Formula	Space group	System	Theory	Remark	Result
CaBi4	C2/c	-	ML-r²SCAN+rVV10	-	product of resistivity and mean free path 29.9 ×10⁻¹⁶ Ω m²
GeSe2	Fdd2	V on Ge's site	ML-r²SCAN+rVV10 with HSE06 band edges	further charges may be stable	(0/-) acceptor level below the conduction band 1.09 eV
orthorhombic Cs2CeCl4F2	Ama2	-	ML-r²SCAN+rVV10 shifted to the HSE06 gap	-	double refraction at long wavelengths 0.083
rhombohedral Na4Y3ScO8	R-3m	-	ML-r²SCAN	-	predicted band gap including spin-orbit coupling 4.69 eV
SrGa(CoO3)2	R-3	-	ML-r²SCAN	-	elastic tensor component C33 140 GPa
Ga2TeSe4	P4/nnc	interstitial H	ML-DD-RSH-CAM	further charges may be stable	(0/-) acceptor level below the conduction band 0.90 eV
monoclinic Sr2MgC4	Cc	-	ML-r²SCAN+U	-	phonon free energy Fph(50 K) 77.7 meV per atom
monoclinic PuF2Cl4	C2/m	-	ML-r²SCAN+rVV10 shifted to the HSE06 gap	-	birefringence Δn at 589 nm 0.73